We used a machine-learned model to estimate what the named method would give for every value below; these are not calculations or measurements. Some random noise has been added.

The value we adopt for the estimated r2SCAN interfacial work of separation of an interface holding B at 1/3 monolayer coverage between Pd(001) and RuO₂(110) (rutile structure) (remark: not checked against measurements) is 1.5 J/m^2.
For the interface between In(101) and TaN-ended Ta₂N(112̄1) (ε-Fe2N structure) containing N impurities at 1.4e15 cm⁻² (remark: not checked against measurements), the estimated r2SCAN relaxed separation work (lower of the values for leaving the impurity on the film or on the substrate) is 0.5 J/m^2.
The estimated HSE06 prediction for the pairing energy for neutral defects (energy cost of separating the pair) of a vacancy–silicon defect pair (V_Mo–Si_Mo) in 2H-MoS2 (P63/mmc, #194) is 0.68 eV.
The predicted pairing energy (neutral defects, positive if bound) for a vacancy of Zr next to Fe on Zr's site in monoclinic ZrO2 (P21/c), using estimated HSE06, is about 1.2 eV.
For a Pt–Ta defect pair (Ptᵢ–Ta_Ti) in tetragonal STO, the E_b (neutral defects, positive = bound) expected from estimated HSE06 is 0.4 eV.
We consider the N_Si substitutional defect sitting between the WSi₂ (MoSi2 type) film and the SiGe(110) surface (remark: an idealized interface), for which the estimated r2SCAN segregation energy (energy change on moving the dopant from inside the semiconductor to its most stable interface site) is -2.1 eV.
System: the Zn–Ag complex (Zn(Ge)–Ag(i)) in zinc blende Si0.5Ge0.5 (modeled as an ordered alloy); functional: estimated HSE06; binding energy Eb (energy released on pairing) for neutral defects: 1.5 eV.
